Surrogate-model predictions

[ML-predicted r2SCAN] tetragonal ZrO2 (P4_2/nmc), Hf_i diffusion, tetragonal, q=+2: migration barrier = 2.17 eV
[ML-predicted HSE06] trigonal SiO2 (P3_221), C_i diffusion, α-quartz, q=-2: migration barrier = 1.75 eV
[ML-predicted r2SCAN] cubic GaSb (F-43m), Si_i diffusion, zinc-blende, q=0: migration barrier = 0.58 eV
[estimated HSE06] cubic BN (F-43m), Cd_i diffusion, zinc-blende, q=+2: migration barrier = 1.73 eV